Surrogate-model predictions for materials that may not exist (not simulated directly).

Within ML-r2SCAN, the (Ge_Ca + Ca_Ge) defect complex in BaCa$_3$Sn$_2$Ge$_2$ in P1 (charge: 0) is found to have a formation energy of a close antisite pair of 2.82 eV.

Within ML-r²SCAN+rVV10, Sr$_2$PdSi in P6$_3$/mmc is found to have a formation energy per atom of -0.58 eV/atom.

The (001) surface of Mg2TiAl in Cmcm was studied in ML-r2SCAN, where its electron work function equals 3.91 eV.

InGaP$_2$(112) (P$\bar{4}$m2) [zincblende (110)]/Ba$_2$MgWO$_6$(110) (Fm$\bar{3}$m) was studied in ML-r²SCAN+rVV10 with HSE06 band edges, where its VBO (film relative to the substrate) equals 3.02 eV.

amorphous Si69Sr27B4 oxide was studied in ML-r²SCAN+rVV10 (remark: a learned potential made the glass), where its gravimetric density equals 2.96 g cm⁻³.

Within ML-r2SCAN, the neutral $\mathrm{V_{O}}$ defect in Sr$_2$CdSnO$_6$ in I4/m (in the oxygen-rich limit) is found to have a defect formation enthalpy ΔH$_f$ of 0.24 eV.

Within ML-r²SCAN+U, SrMn$_2$P$_2$ in I4/mmm (remark: without LO-TO splitting) is found to have a highest optical phonon frequency at Γ of 317 cm⁻¹.

CaMoN$_2$ in P6$_3$/mmc was studied in ML-r2SCAN, where its high-frequency dielectric constant ε$_∞$ (r2SCAN) equals 13.7.

amorphous Si58Al42 oxynitride with 38% N was studied in ML-r2SCAN (remark: a learned potential made the glass), where its low-frequency dielectric constant equals 7.47.

Within ML-r2SCAN, the neutral $\mathrm{V_{Ge}}$ defect in GePd$_2$Al in P6$_3$/mmc (in the germanium-rich limit) is found to have a defect formation enthalpy ΔH$_f$ of 1.21 eV.

Sr$_3$Cu$_2$O$_4$ in C2/m was studied in ML-r2SCAN, where its estimated band-gap energy equals 1.97 eV.

Within ML-r²SCAN+rVV10, Ba$_3$Na$_3$CoBSbO$_6$ in P$\bar{1}$ is found to have an average lattice thermal conductivity κ$_L$ at 300 K without isotope scattering (Boltzmann transport equation, r2SCAN) of 1.28 W/(m·K).

amorphous Ge28Se59Te13 was studied in ML-HSE06 (remark: a learned potential made the glass), where its estimated bandgap energy with band tails omitted equals 2.07 eV.

Si(111) (Fd$\bar{3}$m)/HfSe$_2$(0001) (P$\bar{3}$m1) was studied in ML-r²SCAN+rVV10 with HSE06 band edges, where its VBO (film relative to the substrate) equals 0.15 eV.

a HfPd$_3$/Cd$_2$SeTe(001) stack was studied in ML-r²SCAN with HSE06 band edges (remark: this method failed a lab check), where its n-type barrier height equals 0.09 eV.

Within ML-r²SCAN+rVV10 with HSE06 band edges, the 1T-TaS$_2$–monolayer MoTe$_2$ interface (remark: this method failed a lab check) is found to have an n-type barrier height of 1.16 eV.

Within ML-r2SCAN, a single germanium impurity atom in Mn (manganese) in I$\bar{4}$3m is found to have a solution energy referenced to the solute's elemental chemical potential of -0.69 eV.

Ni5Sn4Bi6B5 in P-4m2 was studied in ML-r²SCAN+rVV10, where its estimated band-gap energy equals 0.00 eV.

Within ML-r²SCAN+rVV10 with HSE06 band edges, Sr on Ag's site in AgMgGaSe3 in Cm (in the growth that favours it most) (remark: further charges may be stable) is found to have a defect formation energy with E$_F$ halfway between the VBM and CBM of 1.61 eV.

Within ML-r2SCAN, the (101) surface of Y2RhAuC in P4/mmm is found to have an electron work function of 3.19 eV.

The $\mathrm{H_{i}}$ defect in Cu$_2$HgGa$_2$S$_5$ in Cm was studied in ML-HSE06 (remark: further charges may be stable), where its transition level ε(1+/0) measured from the VBM equals 1.07 eV.

Within ML-r2SCAN, a (310)-oriented surface of La$_3$Ru$_4$Ge$_4$ in I$\bar{4}$3m is found to have an electron work function of 3.46 eV.

Within ML-PBEsol + spin-orbit coupling, HfTaSe in P4/nmm is found to have a room-temperature resistivity of 32.8 μΩ cm.

Within ML-r²SCAN+rVV10, amorphous Hf48Zr32Al20 oxynitride with 15% N (remark: a learned potential made the glass) is found to have a per-atom formation energy of -3.29 eV/atom.